Approximate values from a learned model for materials that may not exist (not calculations):

Calculations on tungsten bronze Nb5LaK2O15 (at 300 kelvin) with ML-r2SCAN yield a monoisotopic lattice thermal conductivity of 2.45 W/m-K.
With ML-r2SCAN+D4, we obtain for K3Mn3CuAg2S6 (P3) an average lattice thermal conductivity κ_L at 300 K without isotope scattering (Boltzmann transport equation, r2SCAN) of 0.73 W/m-K.
With ML-r2SCAN, we obtain for La6Al6O18 (Pm) (temperature: 300) an average lattice thermal conductivity κ_L at 300 K without isotope scattering (Boltzmann transport equation, r2SCAN) of 7.5 W/m-K.
Calculations on AgAs2O6 (C2/c) (at 300 kelvin) with ML-r2SCAN yield a monoisotopic lattice thermal conductivity of 2.40 W/m-K.
Calculations on Ge3AsPSe3 (C2/m) (at 300 kelvin) with ML-r2SCAN+rVV10 yield a monoisotopic lattice thermal conductivity of 6.0 W/m-K.
With ML-r2SCAN+rVV10, we obtain for NiSi3P4 (I-42m) (at 300 kelvin) a monoisotopic lattice thermal conductivity of 50 W/m-K.
Calculations on SrMoTeO6 (P312) (at 300 K) with ML-r2SCAN+U yield a monoisotopic lattice thermal conductivity of 2.30 W/m-K.
With ML-r2SCAN+rVV10, we obtain for Ca9AcSn2As9S (Immm) (at 300 K) a monoisotopic lattice thermal conductivity of 2.30 W/m-K.
Calculations on Mg4Ca4Ra3BaN8 (Cmc21) with ML-r2SCAN+rVV10 yield an average lattice thermal conductivity κ_L at 300 K without isotope scattering (Boltzmann transport equation, r2SCAN) of 2.30 W/m-K.
Calculations on ZrC2N4 (Pbcn) (at 300 kelvin) with ML-r2SCAN yield a monoisotopic lattice thermal conductivity of 1.99 W/m-K.
With ML-r2SCAN+rVV10, we obtain for KBSe2 (Fddd) (at 300 kelvin) a monoisotopic lattice thermal conductivity of 0.66 W/m-K.
Calculations on UHSeS (R3m) (at 300 kelvin) with ML-r2SCAN+rVV10 yield a monoisotopic lattice thermal conductivity of 12.2 W/m-K.
Calculations on Y5CuTe2Se6 (Cc) (temperature: 300) with ML-r2SCAN+rVV10 yield an average lattice thermal conductivity κ_L at 300 K without isotope scattering (Boltzmann transport equation, r2SCAN) of 1.49 W/m-K.
Calculations on NiSiSeO6 (P-31c) with ML-r2SCAN yield an average lattice thermal conductivity κ_L at 300 K without isotope scattering (Boltzmann transport equation, r2SCAN) of 19.8 W/m-K.
With ML-r2SCAN, we obtain for Ni3MnBa13P2O26 (P-1) an average lattice thermal conductivity κ_L at 300 K without isotope scattering (Boltzmann transport equation, r2SCAN) of 1.12 W/m-K.
With ML-r2SCAN, we obtain for IrTaCaSrO6 (Cmmm) (at 300 kelvin) a monoisotopic lattice thermal conductivity of 5.9 W/m-K.
Calculations on ZrLi2Na2O4 (C2/m) (at 300 kelvin) with ML-r2SCAN yield a monoisotopic lattice thermal conductivity of 4.6 W/m-K.
Calculations on SnHfS3 (R-3) with ML-r2SCAN+rVV10 yield an average lattice thermal conductivity κ_L at 300 K without isotope scattering (Boltzmann transport equation, r2SCAN) of 1.88 W/m-K.
With ML-r2SCAN+rVV10, we obtain for Zn3Al8BaS16 (P321) an average lattice thermal conductivity κ_L at 300 K without isotope scattering (Boltzmann transport equation, r2SCAN) of 2.98 W/m-K.
Calculations on Sb5Se4S6 (P-1) (at 300 K) with ML-r2SCAN yield a monoisotopic lattice thermal conductivity of 0.92 W/m-K.
With ML-r2SCAN, we obtain for Sr6ZnHfLa6O18 (R-3) (at 300 kelvin) a monoisotopic lattice thermal conductivity of 1.77 W/m-K.
With ML-r2SCAN+rVV10, we obtain for Sr3B2As4 (C2/c) an average lattice thermal conductivity κ_L at 300 K without isotope scattering (Boltzmann transport equation, r2SCAN) of 1.96 W/m-K.
Calculations on Cs2O (P42/mnm) (at 300 kelvin) with ML-r2SCAN+U yield a monoisotopic lattice thermal conductivity of 0.99 W/m-K.
With ML-r2SCAN+U, we obtain for W2CrFeO8 (P2/c) (at 300 kelvin) a monoisotopic lattice thermal conductivity of 6.6 W/m-K.
With ML-r2SCAN, we obtain for InSr4SbO8 (Cmmm) (at 300 kelvin) a monoisotopic lattice thermal conductivity of 2.13 W/m-K.
Calculations on InMnSr2S3O2 (P21) with ML-r2SCAN+rVV10 yield an average lattice thermal conductivity κ_L at 300 K without isotope scattering (Boltzmann transport equation, r2SCAN) of 1.85 W/m-K.
Calculations on K2Ge3O8 (C2/m) (at 300 K) with ML-r2SCAN yield a monoisotopic lattice thermal conductivity of 5.1 W/m-K.
Calculations on MnCaB2O5 (P21/c) (at 300 kelvin) with ML-r2SCAN+U yield a monoisotopic lattice thermal conductivity of 3.12 W/m-K.
Calculations on Cs4C6Sb11 (F23) (temperature: 300) with ML-r2SCAN yield an average lattice thermal conductivity κ_L at 300 K without isotope scattering (Boltzmann transport equation, r2SCAN) of 0.41 W/m-K.
With ML-r2SCAN, we obtain for Ga4CdAs4S (R3m) an average lattice thermal conductivity κ_L at 300 K without isotope scattering (Boltzmann transport equation, r2SCAN) of 16.6 W/m-K.
Calculations on La4N2Se3 (Pnma) (at 300 K) with ML-r2SCAN+rVV10 yield a monoisotopic lattice thermal conductivity of 1.83 W/m-K.